Output of a DFT surrogate for possibly hypothetical materials (not simulated directly):

* platinum tetrafluoride (space group P2/c, monoclinic), at 300 K: ML-r2SCAN+rVV10 isotopically pure lattice thermal conductivity 3.8 W m⁻¹ K⁻¹
* CrCsP2S7 (space group C2, monoclinic), at 300 K: ML-r2SCAN isotopically pure lattice thermal conductivity 0.83 W m⁻¹ K⁻¹
* PtNa2S2 (space group Cmc21, orthorhombic), at 300 K: ML-r2SCAN isotopically pure lattice thermal conductivity 2.93 W m⁻¹ K⁻¹
* HfNF (space group P21/c, monoclinic), at 300 K: ML-r2SCAN isotopically pure lattice thermal conductivity 6.1 W m⁻¹ K⁻¹
* V2GaMnO8 (space group P-1, triclinic), at 300 K: ML-r2SCAN+U isotopically pure lattice thermal conductivity 5.6 W m⁻¹ K⁻¹
* Ba2CuUO6 (space group Fm-3m), at 300 K: ML-r2SCAN+U isotopically pure lattice thermal conductivity 3.6 W m⁻¹ K⁻¹
* GdV2NiSF13 (space group P-3), at 300 K: ML-r2SCAN isotopically pure lattice thermal conductivity 1.42 W m⁻¹ K⁻¹
* CrMnAs2S2O12 (space group P-1, triclinic), at 300 K: ML-r2SCAN+U isotopically pure lattice thermal conductivity 2.73 W m⁻¹ K⁻¹
* AgCuAl2S4 (space group P2), at 300 K: ML-r2SCAN+rVV10 isotopically pure lattice thermal conductivity 1.81 W m⁻¹ K⁻¹
* La3FeInS7 (space group P63), at 300 K: ML-r2SCAN isotopically pure lattice thermal conductivity 0.77 W m⁻¹ K⁻¹
* MoGd2O5 (space group P21/c, monoclinic), at 300 K: ML-r2SCAN isotopically pure lattice thermal conductivity 2.76 W m⁻¹ K⁻¹
* AlMgON (space group Pca21, orthorhombic), at 300 K: ML-r2SCAN isotopically pure lattice thermal conductivity 68 W m⁻¹ K⁻¹
* Ga4RaBa3O10 (space group C2/m, monoclinic), at 300 K: ML-r2SCAN isotopically pure lattice thermal conductivity 1.21 W m⁻¹ K⁻¹
* In2Ag2Se3S (space group C2, monoclinic), at 300 K: ML-r2SCAN isotopically pure lattice thermal conductivity 0.58 W m⁻¹ K⁻¹
* HgYPO (space group P4/nmm, tetragonal): ML-r2SCAN r2SCAN-BTE orientationally averaged lattice thermal conductivity at 300 K in the isotopically pure limit 2.67 W m⁻¹ K⁻¹
* Ta2Mn3O8 (space group C2/c, monoclinic), at 300 K: ML-r2SCAN isotopically pure lattice thermal conductivity 3.02 W m⁻¹ K⁻¹
* GaZr3LiSi5N12 (space group P-1, triclinic): ML-r2SCAN r2SCAN-BTE orientationally averaged lattice thermal conductivity at 300 K in the isotopically pure limit 10.4 W m⁻¹ K⁻¹
* CdMgLi2P2 (space group I-42d, tetragonal), at 300 K: ML-r2SCAN isotopically pure lattice thermal conductivity 3.4 W m⁻¹ K⁻¹
* Ba4NpTa2GaO14 (space group Cmmm): ML-r2SCAN r2SCAN-BTE orientationally averaged lattice thermal conductivity at 300 K in the isotopically pure limit 3.5 W m⁻¹ K⁻¹
* Ag4Mg2Ge2Te7Se (space group I-4, tetragonal): ML-r2SCAN r2SCAN-BTE orientationally averaged lattice thermal conductivity at 300 K in the isotopically pure limit 0.68 W m⁻¹ K⁻¹
* EuRbAsS3 (space group P21/c, monoclinic): ML-r2SCAN+rVV10 r2SCAN-BTE orientationally averaged lattice thermal conductivity at 300 K in the isotopically pure limit 0.61 W m⁻¹ K⁻¹
* CrGdSe4 (space group P-1, triclinic), at 300 K: ML-r2SCAN isotopically pure lattice thermal conductivity 1.60 W m⁻¹ K⁻¹
* Mg2BeZn2Se5 (space group I-4m2), at 300 K: ML-r2SCAN+rVV10 isotopically pure lattice thermal conductivity 13.4 W m⁻¹ K⁻¹
* HgZn4S5 (space group Cmc21), at 300 K: ML-r2SCAN+rVV10 isotopically pure lattice thermal conductivity 4.1 W m⁻¹ K⁻¹